# Estimates from a network trained on simulations for possibly hypothetical materials (not first-principles results)

We ran ML-DFT (r2SCAN) on Ba2GeRh in P4/mmm and found that its interband ε2 (1.5 eV) is 13.4. We ran ML-DFT (r2SCAN) on C14H15N5S in P-1 and found that its strongest infrared line is 1973 cm-1. We ran ML-r2SCAN+rVV10 on In4GeSe8 in F-43m and found that its vibrational free energy (600 K) is -201 meV/atom. We ran ML-r2SCAN+rVV10 with HSE06 band edges on the point defect Se_Te in Al2ZnTe2Se2 in P1 (in the growth that favours it most) (remark: further charges may be stable) and found that its formation energy with Fermi level at valence band top (charge 0) is 0.07 eV.